# Predictions of a model fitted to DFT for materials that may not exist (not simulated directly)

Q: What does ML-r2SCAN give for Sr$_6$CoPt$_5$ (Cmmm, No. 65)?
A: The density is 8.63 g/cc.

Task: estimate the ML-r2SCAN result for Y$_2$Tl (P6$_3$/mmc, No. 194).
Answer: density 7.45 g/cc

Q: What does ML-r2SCAN give for Pt$_3$TeSe$_3$ (R3m, No. 160)?
A: The density is 10.3 g/cc.

Q: What does ML-r²SCAN+rVV10 give for Sr$_{12}$Ca$_3$Sb$_3$P$_4$N$_3$ (P1, No. 1)?
A: The density is 4.05 g/cc.

Q: What does ML-r2SCAN give for Sc2HfPt9 (P4/mmm)?
A: The density is 17.7 g/cc.

Q: What does ML-r2SCAN give for Ag$_2$RhPtAl$_4$ (Amm2, No. 38)?
A: The density is 8.41 g/cc.

Task: estimate the ML-r2SCAN result for La$_3$OSe$_2$ (Immm, No. 71).
Answer: density 6.50 g/cc

Q: What does ML-r2SCAN give for Ca$_2$OsGa$_4$Si$_2$ (I4/mmm, No. 139)?
A: The density is 5.84 g/cc.

Q: What does ML-r2SCAN give for LaZr9AsS3 (P4/nmm)?
A: The density is 6.31 g/cc.

Q: What does ML-r2SCAN give for Ni5InSb (P4/mmm)?
A: The density is 9.1 g/cc.

Q: What does ML-r2SCAN give for Dy$_3$FeS$_6$ (Pnnm, No. 58)?
A: The density is 5.97 g/cc.

Task: estimate the ML-r²SCAN+rVV10 result for Co$_8$Ir$_8$Se$_3$S$_{21}$ (P1, No. 1).
Answer: density 7.23 g/cc